# A fitted model's guesses for materials that may not exist

[ML-r²SCAN+U] CuFeRh2O5 (Cmc21, orthorhombic): first-moment Debye temperature = 680 K
[ML-r2SCAN] FeNi8Si2 (Immm, orthorhombic): first-moment Debye temperature = 440 K
[ML-r2SCAN] Zn15Ge (P-6m2, hexagonal): first-moment Debye temperature = 235 K
[ML-r²SCAN+rVV10] In3Ga3Sb6As (C2/m, monoclinic): first-moment Debye temperature = 239 K
[ML-r2SCAN] Li2Ta2Ga4SiO14 (Cc, monoclinic): first-moment Debye temperature = 776 K
[ML-r²SCAN+rVV10] ZrAsSe3 (P-1, triclinic): first-moment Debye temperature = 283 K
[ML-r²SCAN+rVV10] Mo3Se2S4 (Cm, monoclinic): first-moment Debye temperature = 499 K
[ML-r2SCAN] LaIr5 (P6/mmm, hexagonal): first-moment Debye temperature = 224 K
[ML-r²SCAN+rVV10] Ga3As2Se7 (C2/m, monoclinic): first-moment Debye temperature = 281 K
[ML-r²SCAN+rVV10] Cs2BaPb2Se4 (C2/m, monoclinic): first-moment Debye temperature = 159 K
[ML-r2SCAN] Ca2Ga2S5 (Pbca, orthorhombic): first-moment Debye temperature = 400 K
[ML-r2SCAN] Na2ZrF6 (Fm-3m, cubic): first-moment Debye temperature = 471 K
[ML-r2SCAN] YMn4C3 (P4/mmm): first-moment Debye temperature = 639 K
[ML-r2SCAN] Y3Mg2GaCu2TeO8 (P1, triclinic): first-moment Debye temperature = 580 K
[ML-r2SCAN] Ca2ScGaO5 (Imma, orthorhombic): first-moment Debye temperature = 649 K
[ML-r2SCAN] Li2Cu3Te4 (Fmmm): first-moment Debye temperature = 267 K